# Learned estimates of DFT results for possibly hypothetical materials

With ML-r2SCAN with spin–orbit coupling, we obtain for ArSnTeIr (P21/c) a valence-band spin splitting Δv of 0.00 meV. With ML-r2SCAN with spin–orbit coupling, we obtain for orthorhombic Mg2InTaN4 (Pmn2_1) a valence-band spin splitting Δv of 0.62 meV. Calculations on triclinic Al8In6Si3As4Se9 (P-1) with ML-r2SCAN with spin–orbit coupling yield a valence-band spin splitting Δv of 0.00 meV. Calculations on triclinic Te10H10SeS (P-1) with ML-r2SCAN with spin–orbit coupling yield a valence-band spin splitting Δv of 0.00 meV. With ML-r2SCAN with spin–orbit coupling, we obtain for cubic Na6BeH8 (Fm-3m) a valence-band spin splitting Δv of 0.00 meV. With ML-r2SCAN with spin–orbit coupling, we obtain for RbInHg2Te2S2 (I222) a valence-band spin splitting Δv of 26.63 meV. With ML-r2SCAN with spin–orbit coupling, we obtain for Ta2O9 (P-1) a valence-band spin splitting Δv of 0.00 meV. With ML-r2SCAN with spin–orbit coupling, we obtain for SnSi2(CO3)2F2 (R-3m) a valence-band spin splitting Δv of 0.00 meV. Calculations on monoclinic CsAgMgI4 (P2_1/m) with ML-r2SCAN with spin–orbit coupling yield a valence-band spin splitting Δv of 0.00 meV. With ML-r2SCAN with spin–orbit coupling, we obtain for NaAg2AsCl6 (R3) a valence-band spin splitting Δv of 16.77 meV. With ML-r2SCAN with spin–orbit coupling, we obtain for trigonal CsNaSnBr6 (P312) a valence-band spin splitting Δv of 17.49 meV. Calculations on K2Rb4AgHF8 (P2) with ML-r2SCAN with spin–orbit coupling yield a valence-band spin splitting Δv of 0.43 meV. Calculations on rhombohedral LiTi2(SbO4)3 (R-3c) with ML-r2SCAN with spin–orbit coupling yield a valence-band spin splitting Δv of 0.00 meV. With ML-r2SCAN with spin–orbit coupling, we obtain for ZnCo3Bi8O20 (P21) a valence-band spin splitting Δv of 3.87 meV. Calculations on triclinic C16H13ClO2Cr (P-1) with ML-r2SCAN with spin–orbit coupling yield a valence-band spin splitting Δv of 0.00 meV. With ML-r2SCAN with spin–orbit coupling, we obtain for rhombohedral Li2TlBiBr6 (R-3) a valence-band spin splitting Δv of 0.00 meV. Calculations on triclinic C3H12NNaO8P2 (P-1) with ML-r2SCAN with spin–orbit coupling yield a valence-band spin splitting Δv of 0.00 meV. Calculations on monoclinic Ba4CeN4 (C2/m) with ML-r2SCAN with spin–orbit coupling yield a valence-band spin splitting Δv of 0.00 meV. Calculations on tetragonal SrHfP2O8 (I-4m2) with ML-r2SCAN with spin–orbit coupling yield a valence-band spin splitting Δv of 0.00 meV. Calculations on triclinic C12H15BrO3 (P-1) with ML-r2SCAN with spin–orbit coupling yield a valence-band spin splitting Δv of 0.00 meV. Calculations on triclinic C13H17LaO3 (P-1) with ML-r2SCAN with spin–orbit coupling yield a valence-band spin splitting Δv of 0.00 meV. With ML-r2SCAN with spin–orbit coupling, we obtain for triclinic Ba2UO2(TaO4)2 (P-1) a valence-band spin splitting Δv of 0.00 meV. Calculations on rhombohedral YMgAuO3 (R3m) with ML-r2SCAN with spin–orbit coupling yield a valence-band spin splitting Δv of 5.84 meV. Calculations on Ra(BCl4)(AsCl6) (P-62m) with ML-r2SCAN with spin–orbit coupling yield a valence-band spin splitting Δv of 0.01 meV.